Neural-network predictions for real and hypothetical materials.

Q: What does ML-r2SCAN+rVV10 with HSE06 band edges give for a trigonal SiTe2(0001)/orthorhombic RuAl2(111) stack (remark: this method failed a lab check)?
A: The barrier height ΦBn is 0.78 eV.

Task: estimate the ML-DFT-r2SCAN result for Hf3Ni2Mg2 [#12].
Answer: E_form -0.24 eV per atom

Task: estimate the ML model of a learned potential result for melt-quenched amorphous Ge46Sb17Te11Se26 (at.%).
Answer: specific mass 5.10 g/cm3

Q: What does ML-r2SCAN with HSE06 band edges give for Li substituting for Zn in Ga2Zn3CdAg2S8 [#1] (remark: further charges may be stable)?
A: The E(0/−1) - E_VBM is 0.28 eV.